# Machine-learning estimates (not first-principles results)

We ran ML-r2SCAN with HSE06 band edges on Ta on Cs's site in CsTaO3 in P4mm (in the growth that favours it most) (remark: further charges may be stable) and found that its defect formation energy at the valence band maximum (q = +1) is 0.2 eV.

When interstitial Y in YBiSe3 in P21/m (in the growth that favours it most) is calculated with ML-r2SCAN+rVV10 with HSE06 band edges (remark: further charges may be stable), the defect formation energy at the valence band maximum (q = +1) is 1.5 eV.

We ran ML-r2SCAN+rVV10 with HSE06 band edges on an arsenic-on-silicon antisite in ZnSiAs<sub>2</sub> in No. 122 (defect formation energy minimized over growth conditions) (remark: further charges may be stable) and found that its defect formation energy at the valence band maximum (q = +1) is 0.1 eV.

When fluorine replacing oxygen in bismuth gallium oxide (Bi<sub>25</sub>GaO<sub>39</sub>) in No. 1 (defect formation energy minimized over growth conditions) is calculated with ML-r2SCAN with HSE06 band edges (remark: further charges may be stable), the defect formation energy at the valence band maximum (q = +1) is -2.0 eV.

When magnesium replacing copper in copper vanadium selenide (Cu<sub>3</sub>VSe<sub>4</sub>) in No. 215 (defect formation energy minimized over growth conditions) is calculated with ML-r2SCAN with HSE06 band edges (remark: further charges may be stable), the defect formation energy at the valence band maximum (q = +1) is 0.5 eV.

When a hydrogen interstitial in strontium germanide (Sr<sub>2</sub>Ge) in No. 62 (defect formation energy minimized over growth conditions) is calculated with ML-r2SCAN with HSE06 band edges (remark: further charges may be stable), the defect formation energy at the valence band maximum (q = +1) is 0.4 eV.

We ran ML-r2SCAN with HSE06 band edges on Mg on In's site in ZnInAlO4 in R3m (in the growth that favours it most) (remark: further charges may be stable) and found that its defect formation energy at the valence band maximum (q = +1) is 1.8 eV.

We ran ML-r2SCAN+rVV10 with HSE06 band edges on iodine replacing selenium in silver zinc gallium selenide (AgZnGaSe<sub>3</sub>) in No. 122 (defect formation energy minimized over growth conditions) (remark: further charges may be stable) and found that its defect formation energy at the valence band maximum (q = +1) is 0.4 eV.